These calculated values have been blurred a little, so none is exact

approximate r2SCAN predicts that migration of interstitial Zn in SiC (P63mc) (4H, charge 0) has a diffusion barrier (within the (0 0 1) plane) of 0.9 eV.
approximate HSE06 predicts that S occupying one N site paired with the Y-on-Al substitution at nearest-neighbour distance in wurtzite AlN (P63mc) has an energy gain upon S_N(+1) + Y_Al(0) → S_N–Y_Al(+1) of -0.75 eV.
approximate HSE06 predicts that the nearest-neighbour pair of Sc occupying one Hf site and C at a site normally held by O in HfZrO4 (Pc) (an ordered alloy) has a fixed-charge binding energy (q = +2) of 0.84 eV.
approximate HSE06 predicts that the Si vacancy paired with an extra, interstitial H atom in silicon has a ε(0/-1) − E_V of 0.88 eV.